Surrogate-model predictions

ML-predicted r2SCAN+rVV10 predicts that TiB(101) [Pnma] on top of Cu2HgSiS4(010) [Pmn2_1] (remark: this method failed a lab check: work of separation) has an interface separation energy of 3.18 J m-2.
ML-predicted r2SCAN+rVV10 gives Pm-3n Cr3Si(111) on P63/mmc Er(0001) an interface separation energy of 3.94 J m-2.